These calculated values have been blurred a little, so none is exact

4H-SiC (P63mc), Ti on Si's site next to interstitial O / approximate HSE06 / binding energy (> 0 is attractive) for Ti_Si⁰ + Oᵢ⁰ → (Ti_Si–Oᵢ)⁰: 0.84 eV
cubic GaAs, complex formed by a S atom occupying an As lattice site and the As vacancy / approximate HSE06 (remark: the host may rearrange around S_As–v_As(0); S_As–v_As can rearrange into a lower defect; v_As can rearrange into a lower defect) / binding energy (> 0 is attractive) for Fermi level in the middle of the gap: 0.51 eV
cubic Y2O3 (Ia-3), F on O's site next to Ge on Y's site / approximate HSE06 (remark: some electrons of F_O–Ge_Y(-4) may be the host's own; the host may rearrange around F_O–Ge_Y(-4)) / (4-/2-) CTL above the VBM: 5.59 eV
bixbyite In₂O₃ (Ia3̄), complex formed by an Al atom occupying an In lattice site and a Zn atom occupying an In lattice site / approximate HSE06 / (1-/0) CTL above the VBM: 1.48 eV
InGaZnO₄ (P2/m), complex formed by antisite Ga on the Zn sublattice and a W atom occupying an In lattice site, atomically ordered alloy / approximate HSE06 (remark: Ga_Zn–W_In(+4) may not be converged; W_In(+3) may not be converged) / binding energy (> 0 is attractive) for Ga_Zn¹⁺ + W_In³⁺ → (Ga_Zn–W_In)⁴⁺: -0.71 eV
wurtzite ZnO (P63mc), Ag on Zn's site next to Na on Zn's site / approximate HSE06 / (1-/0) CTL above the VBM: 0.82 eV
monoclinic HfO2 (P21/c), Sn on Hf's site next to interstitial Cu / approximate HSE06 (remark: some electrons of Sn_Hf–Cu_i(-3) may be the host's own; the host may rearrange around Sn_Hf–Cu_i(-3)) / binding energy (> 0 is attractive) for Fermi level at the conduction band minimum: 0.25 eV
monoclinic Ga₂O₃, complex formed by a C atom occupying an O lattice site and a F atom occupying an O lattice site / approximate HSE06 (remark: C_O–F_O(+6) may not be converged; C_O(+5) may not be converged) / binding energy (> 0 is attractive) for C_O⁵⁺ + F_O¹⁺ → (C_O–F_O)⁶⁺: -1.45 eV
hexagonal La₂O₃, complex formed by an Y atom occupying a La lattice site and an Y atom occupying a La lattice site / approximate HSE06 / binding energy (> 0 is attractive) for Fermi level at the host's own trapped hole's level: -0.29 eV
monoclinic ZrO₂ (P2₁/c), complex formed by a Ga atom occupying a Zr lattice site and a Ti atom occupying a Zr lattice site / approximate HSE06 (remark: the host may rearrange around Ga_Zr–Ti_Zr(+2); the host may rearrange around Ga_Zr(+1)) / binding energy (> 0 is attractive) for Ga_Zr¹⁺ + Ti_Zr¹⁺ → (Ga_Zr–Ti_Zr)²⁺: 0.23 eV
MgO (Fm3̄m), complex formed by an Al atom occupying a Mg lattice site and a N atom occupying an O lattice site / approximate HSE06 (remark: Al_Mg–N_O(+4) may not be converged) / (2+/4+) CTL above the VBM: 0.19 eV
alpha-quartz SiO₂, complex formed by a Ge atom occupying a Si lattice site and the Si vacancy / approximate HSE06 (remark: Ge_Si–v_Si(-4) has rearranged away from the named sites; Ge_Si–v_Si(-4) may not be converged; Ge_Si–v_Si can rearrange into a lower defect; v_Si(-4) may not be converged) / binding energy (> 0 is attractive) for Ge_Si⁰ + V_Si⁴⁻ → (Ge_Si–V_Si)⁴⁻: 1.05 eV